# Approximate values from a learned model (not simulated directly)

ML-HSE06+SOC predicts that the ZnTe/HgZnTe (56.25% Hg) heterojunction, pseudomorphic on ZnTe(001) (remark: this method failed a lab check) has a barrier height for electrons going from the first layer to the second layer of -1.04 eV.
ML-r2SCAN meta-GGA gives MgAl4O7 in Pbca an average LTC at room temperature excluding isotope scattering, from r2SCAN Boltzmann transport calculations of 8.7 W/m-K.
ML-r2SCAN meta-GGA predicts that Mn12Ba2P7 in P-6, No. 174 has an unscreened plasma frequency of 1.17 eV.
ML-r2SCAN+rVV10 with HSE06 band edges predicts that the cubic AlSb(110)/tetragonal ZnIn2Te4(100) interface has a barrier height for holes going from the film to the substrate of 0.26 eV.